copper(111) coating on FeB-structured zirconium monosilicide (210) by ML-r2SCAN+rVV10 (remark: this method failed a lab check) => work of separation 2.9 J/m²
cobalt(0001) coating on O-terminated delafossite-structured PdCoO2(0001) by ML-r2SCAN+rVV10 (remark: this method failed a lab check) => work of separation 3.4 J/m²
osmium(0001) coating on molybdenum disilicide-structured tungsten disilicide (110) by ML-r2SCAN+rVV10 (remark: this method failed a lab check) => work of separation 5.3 J/m²
platinum(111) coating on delafossite-structured copper aluminum oxide (01−12) by ML-r2SCAN+rVV10 (remark: this method failed a lab check) => work of separation 1.4 J/m²
TiN(001) on BiOCl(001) (matlockite structure) by ML-r2SCAN+rVV10 (remark: this method failed a lab check) => work of separation 0.5 J/m²
nickel(111) coating on Sn-terminated 211 MAX-structured titanium tin carbide (0001) by ML-r2SCAN+rVV10 (remark: this method failed a lab check) => work of separation 3.2 J/m²
CuAu(101) coating on fluorite-structured thorium dioxide (110) by ML-r2SCAN+rVV10 (remark: this method failed a lab check) => work of separation 0.9 J/m²
cobalt(0001) coating on B-terminated aluminium diboride-structured hafnium diboride (0001) by ML-r2SCAN+rVV10 (remark: this method failed a lab check) => work of separation 5.0 J/m²
rhodium(111) coating on VSi-terminated A15-structured trivanadium silicide (001) by ML-r2SCAN+rVV10 (remark: this method failed a lab check) => work of separation 5.4 J/m²
iridium(111) coating on ζ-Fe2N-structured dimolybdenum carbide (101) by ML-r2SCAN+rVV10 (remark: this method failed a lab check) => work of separation 4.5 J/m²
CuAu(101) coating on silicon nitride (0001) (β-silicon nitride type) by ML-r2SCAN+rVV10 (remark: this method failed a lab check) => work of separation 1.4 J/m²
cadmium(0001) coating on Si-terminated A15-structured trivanadium silicide (111) by ML-r2SCAN+rVV10 (remark: this method failed a lab check) => work of separation 2.1 J/m²
Ir(001) on TaN-ended Ta2N(11−21) (ε-Fe2N structure) by ML-r2SCAN+rVV10 (remark: this method failed a lab check) => work of separation 5.7 J/m²
lead(111) coating on ruthenium diboride-structured osmium diboride (210) by ML-r2SCAN+rVV10 (remark: this method failed a lab check) => work of separation 1.6 J/m²
thallium(0001) coating on gallium oxide (010) (β-gallia type) by ML-r2SCAN+rVV10 (remark: this method failed a lab check) => work of separation 1.0 J/m²
thallium(0001) coating on FeB-structured zirconium monosilicide (210) by ML-r2SCAN+rVV10 (remark: this method failed a lab check) => work of separation 1.3 J/m²
antimony(0001) coating on orthorhombic perovskite-structured lanthanum gallate (120) by ML-r2SCAN+rVV10 (remark: this method failed a lab check) => work of separation 0.4 J/m²
Ga(010) on CaF2(110) (fluorite structure) by ML-r2SCAN+rVV10 (remark: this method failed a lab check) => work of separation 0.4 J/m²
copper(111) coating on β-NaFeO2-structured magnesium silicon nitride (100) by ML-r2SCAN+rVV10 (remark: this method failed a lab check) => work of separation 1.9 J/m²
beryllium(0001) coating on Ti-terminated 211 MAX-structured Ti2AlN(0001) by ML-r2SCAN+rVV10 (remark: this method failed a lab check) => work of separation 4.7 J/m²
Ta(110) on Ga2O3(0001) (corundum structure) by ML-r2SCAN+rVV10 (remark: this method failed a lab check) => work of separation 2.3 J/m²
rhodium(111) coating on zirconia(100) (polar orthorhombic hafnia type) by ML-r2SCAN+rVV10 (remark: this method failed a lab check) => work of separation 1.6 J/m²
copper(001) coating on ThH2-structured diplatinum silicide (101) by ML-r2SCAN+rVV10 (remark: this method failed a lab check) => work of separation 2.9 J/m²
beryllium(0001) coating on MoSi-terminated A15-structured trimolybdenum silicide (001) by ML-r2SCAN+rVV10 (remark: this method failed a lab check) => work of separation 3.4 J/m²